Estimates for ideal, clean interfaces

| Formula | Theory | Remark | Result |
|---|---|---|---|
| NdPdBi(110) (F-43m)/PbTe(110) (Fm-3m) stack | surrogate r2SCAN+rVV10 | - | work per unit area to separate the interface into two free surfaces 1.41 J/m^2 |
| I41/amd YSi2(103) on P4/mmm CoPt(101) | surrogate r2SCAN+rVV10 | - | work per unit area to separate the interface into two free surfaces 3.27 J/m^2 |
| HfB2(10-11) (P6/mmm)/TiTe2(0001) (P-3m1) stack | surrogate r2SCAN+rVV10 | - | work per unit area to separate the interface into two free surfaces 0.88 J/m^2 |
| NbSi2(0001) (P6222)/PdF4(010) (Fdd2) stack | surrogate r2SCAN+rVV10 | this method failed a lab check: work of separation | work per unit area to separate the interface into two free surfaces 5.15 J/m^2 |
| La(0001) (P63/mmc)/Rb2PtCl6(110) (Fm-3m) stack | surrogate r2SCAN+rVV10 | this method failed a lab check: work of separation | work per unit area to separate the interface into two free surfaces 2.5 J/m^2 |
| TiTc(100) (Pm-3m)/MgTe2(100) (Pa-3) stack | surrogate r2SCAN+rVV10 | this method failed a lab check: work of separation | work per unit area to separate the interface into two free surfaces 2.65 J/m^2 |
| RuB2(110) (Pmmn)/TaIr3(110) (Pm-3m) stack | surrogate r2SCAN+rVV10 | - | work per unit area to separate the interface into two free surfaces 5.2 J/m^2 |
| KBr(110) (Fm-3m)/ZrSe3(001) (P21/m) stack | surrogate r2SCAN+rVV10 | - | work per unit area to separate the interface into two free surfaces 0.24 J/m^2 |
| ErMg(100) (Pm-3m)/LiZn(111) (Fd-3m) stack | surrogate r2SCAN+rVV10 | - | work per unit area to separate the interface into two free surfaces 1.72 J/m^2 |
| Sr2Ru3O10(10-1) (C2/m)/FePt(100) (P4/mmm) stack | surrogate r2SCAN+rVV10 | - | work per unit area to separate the interface into two free surfaces 3.74 J/m^2 |
| VB(010) (Cmcm)/Cu2HgSiS4(010) (Pmn21) stack | surrogate r2SCAN+rVV10 | this method failed a lab check: work of separation | work per unit area to separate the interface into two free surfaces 2.12 J/m^2 |
| NbN(10-11) (P-6m2)/AgGaTe2(101) (I-42d) stack | surrogate r2SCAN+rVV10 | this method failed a lab check: work of separation | work per unit area to separate the interface into two free surfaces 2.02 J/m^2 |
| Pb(001)/ZrSiO4(100) (zircon structure) stack | surrogate r2SCAN+rVV10 | this method failed a lab check: a work of adhesion's change between two substrates | reversible work per unit area to separate the interface into two free surfaces 0.45 J/m^2 |
| CaAg(010) (Cmcm)/ThNi2(0001) (P6/mmm) stack | surrogate r2SCAN+rVV10 | - | work per unit area to separate the interface into two free surfaces 2.32 J/m^2 |
| Sc(0001)/MoN-ended MoN(11−20) (δ-MoN structure) stack | surrogate r2SCAN+rVV10 | this method has passed no lab check, and failed one on pairs that react | reversible work per unit area to separate the interface into two free surfaces 4.2 J/m^2 |
| R-3m PtCoO2(0001) on Fm-3m NdSb(100) | surrogate r2SCAN+rVV10 | - | work per unit area to separate the interface into two free surfaces 3.76 J/m^2 |
| LaPd3(100) (Pm-3m)/SnO2(110) (P42/mnm) stack | surrogate r2SCAN+rVV10 | this method failed a lab check: work of separation | work per unit area to separate the interface into two free surfaces 2.27 J/m^2 |
| Fddd TiSi2(111) on Pm-3m MgPd(110) | surrogate r2SCAN+rVV10 | - | work per unit area to separate the interface into two free surfaces 2.38 J/m^2 |
| W(111) (Im-3m)/RbErS2(0001) (R-3m) stack | surrogate r2SCAN+rVV10 | this method failed a lab check: work of separation | work per unit area to separate the interface into two free surfaces 0.4 J/m^2 |
| Ti3AlC(111) (Pm-3m)/ThRh3(111) (Pm-3m) stack | surrogate r2SCAN+rVV10 | - | work per unit area to separate the interface into two free surfaces 4.85 J/m^2 |
| MgTe(11-20) (P63mc)/PrAlO3(01-12) (R-3c) stack | surrogate r2SCAN+rVV10 | - | work per unit area to separate the interface into two free surfaces 1.25 J/m^2 |
| R32 Ni3S2(21-31) on P63/mmc WSe2(0001) | surrogate r2SCAN+rVV10 | this method failed a lab check: work of separation | work per unit area to separate the interface into two free surfaces 0.3 J/m^2 |
| Rh2P(111) (Fm-3m)/Mo2C(101) (Pbcn) stack | surrogate r2SCAN+rVV10 | - | work per unit area to separate the interface into two free surfaces 3.85 J/m^2 |
| Y2BiO2(001) (I4/mmm)/NaRhO2(10-14) (R-3m) stack | surrogate r2SCAN+rVV10 | this method failed a lab check: work of separation | work per unit area to separate the interface into two free surfaces 2.5 J/m^2 |